Surrogate-model predictions

At the estimated r2SCAN+rVV10 level, an YH2 (111)/Ar (111) stack (remark: this method failed a lab check: work of separation) shows a work of separation of 0.2 J/m2.
According to estimated r2SCAN+rVV10, a film of CuPd (110) on B-terminated NbB2 (0001) (remark: this method has passed no lab check, and failed one on pairs that react) has a work of separation of 3.7 J/m2.
According to estimated r2SCAN+rVV10, a BaNbO3 (110)/SrSnO3 (001) stack (remark: this method failed a lab check: work of separation) has a work of separation of 3.3 J/m2.
According to estimated r2SCAN+rVV10, Cmcm Nb2B3(010) on Cmc21 WP2(021) has a work of separation of 3.9 J/m2.
At the estimated r2SCAN+rVV10 level, I4/mmm SrGa4(112) on P42/mnm RuO2(100) shows a work of separation of 1.9 J/m2.
According to estimated r2SCAN+rVV10, a LaTe (100)/YSi (111) stack has a work of separation of 1.3 J/m2.
At the estimated r2SCAN+rVV10 level, P63/mmc PdTe(0001) on P21/m ZrS3(001) (remark: this method failed a lab check: work of separation) shows a work of separation of 0.6 J/m2.
According to estimated r2SCAN+rVV10, F-43m BeS(100) on I41/a ZrGeO4(001) has a work of separation of 2 J/m2.
At the estimated r2SCAN+rVV10 level, a TbZn (111)/CaI2 (0001) stack (remark: this method failed a lab check: work of separation) shows a work of separation of 0.5 J/m2.
According to estimated r2SCAN+rVV10, a SrAg5 (0001)/Sn (100) stack has a work of separation of 1.6 J/m2.
At the estimated r2SCAN+rVV10 level, an Y2C (10-14)/LaPd3 (100) stack shows a work of separation of 3.1 J/m2.
At the estimated r2SCAN+rVV10 level, a TiIr3 (110)/TiRe (100) stack shows a work of separation of 6 J/m2.
At the estimated r2SCAN+rVV10 level, a PtSn (10-10)/CuGaSe2 (110) stack (remark: this method failed a lab check: work of separation) shows a work of separation of 1.2 J/m2.
At the estimated r2SCAN+rVV10 level, an YPt3 (110)/K (100) stack shows a work of separation of 1.8 J/m2.
At the estimated r2SCAN+rVV10 level, an YGe (111)/AuSn (10-10) stack shows a work of separation of 1.6 J/m2.
According to estimated r2SCAN+rVV10, a ScPt3 (100)/TiRu (110) stack has a work of separation of 4.7 J/m2.
According to estimated r2SCAN+rVV10, Fm-3m PbS(100) on Amm2 KNbO3(100) has a work of separation of 0.3 J/m2.
According to estimated r2SCAN+rVV10, an Ir (100)/LiGa (111) stack has a work of separation of 3.5 J/m2.
According to estimated r2SCAN+rVV10, a MnSb (10-10)/CoGe2 (110) stack has a work of separation of 2.1 J/m2.
According to estimated r2SCAN+rVV10, a Cr (100)/ZrGe2 (021) stack has a work of separation of 2.6 J/m2.
According to estimated r2SCAN+rVV10, P42/nmc ZrO2(101) on P63/mmc Sc2O2S(0001) has a work of separation of 2.3 J/m2.
At the estimated r2SCAN+rVV10 level, Pnma YCuS2(100) on I4/m Ba2CaWO6(110) shows a work of separation of 1.1 J/m2.
At the estimated r2SCAN+rVV10 level, a Mo (111)/MoSi2 (110) stack shows a work of separation of 4.4 J/m2.
According to estimated r2SCAN+rVV10, an Ac (111)/CdCN2 (01-12) stack (remark: this method failed a lab check: work of separation) has a work of separation of 1.3 J/m2.
According to estimated r2SCAN+rVV10, Pm-3m ScRh3(100) on Pnnm InS(100) (remark: this method failed a lab check: work of separation) has a work of separation of 2.3 J/m2.
According to estimated r2SCAN+rVV10, a K (100)/SrCuAs (10-10) stack (remark: this method failed a lab check: work of separation) has a work of separation of 0.5 J/m2.
According to estimated r2SCAN+rVV10, a Lu (0001)/Y3Ge4 (001) stack has a work of separation of 2.4 J/m2.
According to estimated r2SCAN+rVV10, a Co2FeAl (110)/BiTi8O7 (010) stack has a work of separation of 2.7 J/m2.
According to estimated r2SCAN+rVV10, P6/mmm ThIr5(10-10) on Fm-3m TaN(100) has a work of separation of 4 J/m2.
According to estimated r2SCAN+rVV10, a WP2 (010)/Sn (100) stack has a work of separation of 1.2 J/m2.
At the estimated r2SCAN+rVV10 level, a TaB (010)/Co2MnSi (111) stack shows a work of separation of 5.5 J/m2.
According to estimated r2SCAN+rVV10, a Ti3AlC2 (0001)/RhTe (10-10) stack has a work of separation of 3.5 J/m2.